Crystal; Functional; Rigid work of separation [J m⁻²]
VS2 contact to 1L-InSe; ML-r2SCAN+rVV10; 0.25
HfSiS contact to 1L-PbI2; ML-r2SCAN+rVV10; 0.23
Mo (100) contact to 1L-WSSe (S side down); ML-r2SCAN+rVV10; 1.97
monolayer GeS on Ir(111); ML-r2SCAN+rVV10; 2.16
Pd (100) contact to 1L-ZrS3; ML-r2SCAN+rVV10; 2.33
PtTe2 contact to 1L-GaSe; ML-r2SCAN+rVV10; 0.24
ZrSiS contact to 1L-PbI2; ML-r2SCAN+rVV10; 0.23
PdBi2 contact to 1L-ZrNCl; ML-r2SCAN+rVV10; 0.29
Au (100) contact to 1L-BiOBr; ML-r2SCAN+rVV10; 0.41
Sb (0001) contact to 1L-MoSSe (S side down); ML-r2SCAN+rVV10; 0.26
HfN (100) contact to 1L-WSi2N4; ML-r2SCAN+rVV10; 0.70
1T-TaSe2 contact to 1L-PtS2; ML-r2SCAN+rVV10; 0.29
Hf (0001) contact to 1L-GaS; ML-r2SCAN+rVV10; 5.47
Ru (11-20) contact to 1L-BiOCl; ML-r2SCAN+rVV10; 0.87
Tl (0001) contact to 1L-MoSSe (S side down); ML-r2SCAN+rVV10; 0.53
Ru (10-10) contact to 1L-PtSe2; ML-r2SCAN+rVV10; 2.58
IrO2 (110) contact to 1L-ZrS2; ML-r2SCAN+rVV10; 0.37
Sn (100) contact to 1L-SnS2; ML-r2SCAN+rVV10; 0.45
Au (111) contact to 1L-GaSe; ML-r2SCAN+rVV10; 0.50
Cu (111) contact to 1L-MoS2; ML-r2SCAN+rVV10; 1.00
monolayer MoTe2 on Zn(0001); ML-r2SCAN+rVV10; 0.47
VN (100) contact to 1L-SnSe2; ML-r2SCAN+rVV10; 0.88
monolayer PtTe2 on IrO2(110); ML-r2SCAN+rVV10; 1.19
Pb (100) contact to 1L-SnSe2; ML-r2SCAN+rVV10; 0.65
VN (100) contact to 1L-PtS2; ML-r2SCAN+rVV10; 0.95
monolayer ZrNCl on HfSiS; ML-r2SCAN+rVV10; 0.24
monolayer WS2 on Ta(110); ML-r2SCAN+rVV10; 1.81
monolayer arsenene on Pb(100); ML-r2SCAN+rVV10; 0.35
monolayer h-BN on Bi(01-12); ML-r2SCAN+rVV10; 0.27
monolayer BiOI on Rh(100); ML-r2SCAN+rVV10; 1.04
monolayer α-In2Se3 (octahedral In down) on Pb(111); ML-r2SCAN+rVV10; 0.52
In (101) contact to 1L-WSe2; ML-r2SCAN+rVV10; 0.39